Estimated by a model fitted to DFT

At the ML-estimated r2SCAN+rVV10 level, the P21/c MoO2 (010)/P63mc BeO (0001)B interface (remark: this method failed a lab check: work of separation) shows a work of separation of 1.34 J/m².

At the ML-estimated r2SCAN+rVV10 level, the I4/mcm W5Si3 (101)/P21/c MoO2 (100) interface shows a work of separation of 2.45 J/m².

At the ML-estimated r2SCAN+rVV10 level, the Pm-3m K3AuO (110)/P42/nmc ZrO2 (001) interface shows a work of separation of 0.46 J/m².

At the ML-estimated r2SCAN+rVV10 level, Pm-3m YAg(111) on Fm-3m MgS(100) (remark: this method failed a lab check: work of separation) shows a work of separation of 0.97 J/m².

At the ML-estimated r2SCAN+rVV10 level, the Cmcm BaPd (010)/Fm-3m Pd (110) interface shows a work of separation of 2.45 J/m².

According to ML-estimated r2SCAN+rVV10, the P4/nmm TmOI (001)/R-3m MgCN2 (11-20) interface has a work of separation of 0.25 J/m².

At the ML-estimated r2SCAN+rVV10 level, the I4/mcm Hf2Ge (112)/Fm-3m K2Pt (111) interface (remark: this method failed a lab check: work of separation) shows a work of separation of 1.85 J/m².

At the ML-estimated r2SCAN+rVV10 level, I4/mmm Pa(110) on I4122 CdAs2(110) (remark: this method failed a lab check: work of separation) shows a work of separation of 2.6 J/m².